Estimates, from a fitted model

Each compound, then its ML-estimated formation enthalpy [eV/atom]
As2 O6 Sr1: -2.05
Ba1 Li1 O12 Re3: -2.02
CsPbI2.7Br0.3: -1.10
Pt3 Si2: -0.65
O14 V5 Y1: -2.59
Tl3InO3: -1.00
Eu1 H1 O1: -2.14
F6 Na2 Pd1: -2.23
Cd1 H2: 0.17
Al3 Na2: -0.04
KInH2ZrO5 (Imma): -2.25
Ag1 Br6 Cs2 Rh1: -1.17
Ba3 P1: -0.69
Cs1 F2 K1 (#140): -2.91
Cl6 Cs2 Lu1 Rb1: -2.49
GaO2: -1.75
Br5 H6 N2 Sb1: -0.45
Co1 Li1: 0.05
Al1 I1: -0.49
Ga5 Ni1 Sm1: -0.51
Br6 Cs2 Lu1 Rb1: -2.18
LiLa(TeO4)2: -1.95
Br6 Gd1 K1 Rb2: -2.11
Cr1 Nb2 O8 (#157): -2.38